Surrogate-model predictions

At the ML-estimated r2SCAN+rVV10 level, A15 W(110) grown on L12 PaIr$_3$(110) shows a work of separation W$_{sep}$ of 5.8 J/m2.